# ML estimates for materials that may not exist (not simulated directly)

## MnPt2O6 in P-31m, no. 162, neutral manganese vacancy, Mn-rich regime
ML-r²SCAN+rVV10 results
formation energy: 8.19 eV

## film of Os(0001) on N-terminated Ta2N(0001) (ε-Fe2N type)
ML-r²SCAN+rVV10 results
remark: this method failed a lab check
work of separation: 2.97 J/m²

## glassy Fe32Ta13B43N12 (at.%)
ML-r²SCAN results
remark: a learned potential made the glass; the modulus is about 15% above a fully relaxed glass's
Young's modulus: 224 GPa

## orthorhombic KAs(001)/rhombohedral GeSb2Te4(0001) heterojunction
ML-r²SCAN+rVV10 with HSE06 band edges results
valence offset (film less substrate): 0.39 eV

## C15H15N5O4 in P-1
ML-r²SCAN+rVV10 results
shear modulus: 6.0 GPa

## K2Ag4Te2Se in Immm, no. 71
ML-r²SCAN+rVV10 results
mean lattice thermal conductivity with one isotope of each element at 300 K by the Boltzmann equation in r2SCAN: 0.39 W/(m K)

## monolayer WSSe (S side down) on Ag(110)
ML-r²SCAN+rVV10 results
unrelaxed work of separation: 0.73 J/m²

## glassy Si4Sb32Se64 (at.%)
an ML model of a learned potential results
density: 4.93 g/cm³

## Ca5NpN4 in C2/m, no. 12
ML-r²SCAN results
formation energy: -1.10 eV per atom

## cubic SrF2(111)/tetragonal CuInS2(101) heterojunction, lattice match 2
ML-r²SCAN+rVV10 with HSE06 band edges results
valence offset (film less substrate): -4.51 eV

## SrAu6Si2 in P4/mmm
ML-r²SCAN results
shear modulus: 24.0 GPa

## Ca(111) on In2O3(0001) (corundum structure)
ML-r²SCAN+rVV10 results
remark: this method failed a lab check
work of separation: 3.02 J/m²

## Ga12SiGeTe10 in I-42m, no. 121
ML-r²SCAN+rVV10 results
shear modulus: 25.8 GPa

## Ba0.5Pb0.5SnO3–NaNbO3 heterointerface on SrSnO3(001)
an ML model of a dielectric-dependent hybrid + spin-orbit coupling results
remark: this method failed a lab check
hole barrier from the first layer into the second: -0.05 eV

## K4ZnAs2 in R-3m, no. 166
ML-r²SCAN and r²SCAN+rVV10 results
static dielectric constant: 7.6

## RhGeTe in P2_1/c, no. 14
ML-r²SCAN results
predicted band gap: 0.44 eV

## SnSe(100) [Pnma]/trigonal La2O3(0001) stack
ML-r²SCAN+rVV10 results
remark: this method failed a lab check
work of separation: 0.51 J/m²

## (0 1 0)-oriented In5Bi2Cd surface in Cm, no. 8
ML-r²SCAN+rVV10 results
surface energy: 0.50 J/m²

## Rb2Si2O5 (rubidium disilicate) in C2/c, no. 15
ML-r²SCAN results
hole mass: 12.9 m_e

## (0 1 0)-oriented Ga3Co4Cu2Ge3 surface in Pmc2_1, no. 26
ML-r²SCAN results
work function: 4.63 eV

## 4H-SiC channel with an a-La0.6Si0.4Se1.24N0.31 dielectric
ML-r²SCAN with hybrid band edges results
remark: a learned potential made the glass; this method failed a lab check
electron barrier: 0.63 eV

## In4Ir3 in R-3m, no. 166
ML-PBEsol results
shear modulus: 55 GPa

## tetragonal AgIn5Se8(001)/zircon-type HfSiO4(100) stack
ML-r²SCAN+rVV10 results
remark: this method failed a lab check
work of separation: 0.39 J/m²

## CuFeSc2O5 in Pna2_1, no. 33
ML-r²SCAN+U results
mean electron effective mass: 18.5 electron masses

## hexagonal C(0001)/orthorhombic Ba2ZnAs2(010) stack
ML-r²SCAN+rVV10 results
remark: this method failed a lab check
work of separation: 0.45 J/m²

## Cu3NiS4 in I-42m, no. 121
ML-r²SCAN+D4 results
shear modulus: 19.5 GPa

## As2Se5 (arsenic pentaselenide) in P-43n, no. 218
ML-r²SCAN results
electronic permittivity by r2SCAN: 5.57

## Au2Ga on GaAs(001)
ML-r²SCAN with HSE06 band edges results
remark: this method failed a lab check
electron barrier: 0.83 eV

## amorphous SiO2/HfO2 with a mixed-oxide dipole layer (75% Yb, 25% Ce)
ML-r²SCAN results
remark: a learned potential made the glass; this method failed a lab check; the HfO2 is largely crystalline
threshold shift: -0.298 V

## BaLaPd4GeSi3 in P4/nmm, (101) surface
ML-r²SCAN results
surface energy: 1.02 J/m²

## glassy Sr12Si81H7 (at.%, mass density 2.330 g cm⁻³)
ML-r²SCAN results
remark: a learned potential made the glass
static dielectric constant: 16.1

## Zn2TeO4 in C2/c, no. 15, tellurium-on-zinc antisite defect
ML-HSE06 results
remark: further charges may be stable
transition level above valence band (0/-1): 2.90 eV